Estimates for ideal, clean interfaces

{"formula": "P-3m1 TiTe2(0001) on P63mc ZnO(0001)B", "xc": "surrogate r²SCAN+rVV10", "remark": "this method failed a lab check: work of separation", "interfacial work of separation [J/m2]": 0.61}
{"formula": "cubic Ba3SnO (100) on a tetragonal Ba2ZnN2 (001) substrate", "xc": "surrogate r²SCAN+rVV10", "remark": "this method failed a lab check: work of separation", "interfacial work of separation [J/m2]": 0.96}
{"formula": "Fd-3m TiW(100) [bcc (100)] on P6/mmm LaGa2(10-12)", "xc": "surrogate r²SCAN+rVV10", "interfacial work of separation [J/m2]": 3.2}
{"formula": "orthorhombic Ag2BaSnSe4 (010) on a cubic PbS (111) substrate", "xc": "surrogate r²SCAN+rVV10", "interfacial work of separation [J/m2]": 0.38}
{"formula": "tetragonal YB4 (100) on an orthorhombic YGe3 (001) substrate", "xc": "surrogate r²SCAN+rVV10", "interfacial work of separation [J/m2]": 2.35}
{"formula": "bcc Nb (110) on a cubic DyH2 (111) substrate", "xc": "surrogate r²SCAN+rVV10", "interfacial work of separation [J/m2]": 2.3}
{"formula": "cubic TlBr (110) on a tetragonal HgCdTe2 (112) [zincblende (110)] substrate", "xc": "surrogate r²SCAN+rVV10", "interfacial work of separation [J/m2]": 0.33}
{"formula": "rhombohedral NaHoS2 (10-14) on a trigonal Pr2O2S (01-11) substrate", "xc": "surrogate r²SCAN+rVV10", "interfacial work of separation [J/m2]": 1.11}
{"formula": "cubic LaMg (111) on a cubic ZrRu (100) substrate", "xc": "surrogate r²SCAN+rVV10", "interfacial work of separation [J/m2]": 3.8}
{"formula": "Fdd2 Ag2O3(110) on R-3 CaSnO3(10-14)", "xc": "surrogate r²SCAN+rVV10", "interfacial work of separation [J/m2]": 1.61}
{"formula": "cubic LaTe (100) on a hexagonal Ti2InN (10-10) substrate", "xc": "surrogate r²SCAN+rVV10", "interfacial work of separation [J/m2]": 1.04}
{"formula": "fcc Pd (111) on an orthorhombic LaYO3 (110) substrate", "xc": "surrogate r²SCAN+rVV10", "remark": "this method failed a lab check: work of separation", "interfacial work of separation [J/m2]": 1.33}
{"formula": "P63/mmc Os(0001) on P63mc AlN(0001)A", "xc": "surrogate r²SCAN+rVV10", "remark": "this method failed a lab check: work of separation", "interfacial work of separation [J/m2]": 3.14}
{"formula": "P4/mcc NbTe4(100) on F-43m YPtSb(110)", "xc": "surrogate r²SCAN+rVV10", "remark": "this method failed a lab check: work of separation", "interfacial work of separation [J/m2]": 1.04}
{"formula": "monoclinic Ni3Sn4 (100) on a fcc Ni (100) substrate", "xc": "surrogate r²SCAN+rVV10", "interfacial work of separation [J/m2]": 3.42}
{"formula": "Im-3m Cs(110) on Fd-3m Si(110)", "xc": "surrogate r²SCAN+rVV10", "remark": "this method failed a lab check: work of separation", "interfacial work of separation [J/m2]": 1.04}
{"formula": "Sc (0001) on a Ni2Si (101) (Co2Si structure) substrate", "xc": "surrogate r²SCAN+rVV10", "remark": "this method has passed no lab check, and failed one on pairs that react", "interfacial work of separation [J/m2]": 4.01}
{"formula": "Pnma Co2Si(100) on R-3m SrCN2(11-20)", "xc": "surrogate r²SCAN+rVV10", "remark": "this method failed a lab check: work of separation", "interfacial work of separation [J/m2]": 1.35}
{"formula": "orthorhombic Ag3AsS4 (010) on a monoclinic LaNbO4 (22-1) substrate", "xc": "surrogate r²SCAN+rVV10", "interfacial work of separation [J/m2]": 0.74}
{"formula": "WC-type ZrTe (10-10) on a bcc Nb (100) substrate", "xc": "surrogate r²SCAN+rVV10", "interfacial work of separation [J/m2]": 1.86}
{"formula": "rock-salt NaI (100) on a hexagonal BeO (11-20) substrate", "xc": "surrogate r²SCAN+rVV10", "interfacial work of separation [J/m2]": 0.29}
{"formula": "hexagonal Be (0001) on a trigonal PtS2 (0001) substrate", "xc": "surrogate r²SCAN+rVV10", "remark": "this method failed a lab check: work of separation", "interfacial work of separation [J/m2]": 0.67}
{"formula": "cubic Pd3Sn (100) on a β-Mo2N (101) substrate", "xc": "surrogate r²SCAN+rVV10", "interfacial work of separation [J/m2]": 4.23}
{"formula": "trigonal GeO2 (01-11) on a cubic Ag2O (100) substrate", "xc": "surrogate r²SCAN+rVV10", "interfacial work of separation [J/m2]": 1.6}
{"formula": "fcc Pd (100) on an α-Ti2Se (100) substrate", "xc": "surrogate r²SCAN+rVV10", "interfacial work of separation [J/m2]": 4.24}
{"formula": "fcc Rh (100) on a rhombohedral Y2C (0001) substrate", "xc": "surrogate r²SCAN+rVV10", "interfacial work of separation [J/m2]": 4.17}
{"formula": "Pu2C3-type Y2C3 (110) on a tetragonal Cu2ZnSiTe4 (110) substrate", "xc": "surrogate r²SCAN+rVV10", "remark": "this method failed a lab check: work of separation", "interfacial work of separation [J/m2]": 1.96}
{"formula": "cubic YZn (100) on a tetragonal Rb2HgO2 (001) substrate", "xc": "surrogate r²SCAN+rVV10", "remark": "this method failed a lab check: work of separation", "interfacial work of separation [J/m2]": 0.64}
{"formula": "rock-salt TbTe (100) on a cubic Co2MnGa (110) substrate", "xc": "surrogate r²SCAN+rVV10", "interfacial work of separation [J/m2]": 1.84}
{"formula": "cubic CoAl (110) on a tetragonal CuInS2 (101) substrate", "xc": "surrogate r²SCAN+rVV10", "remark": "this method failed a lab check: work of separation", "interfacial work of separation [J/m2]": 1.72}
{"formula": "I4/mcm Hf2Si(101) on I-42d AgAlTe2(101)", "xc": "surrogate r²SCAN+rVV10", "remark": "this method failed a lab check: work of separation", "interfacial work of separation [J/m2]": 1.78}
{"formula": "P-3m1 Co2AlSi2(01-11) on P4/mmm FePt(001)", "xc": "surrogate r²SCAN+rVV10", "interfacial work of separation [J/m2]": 4.65}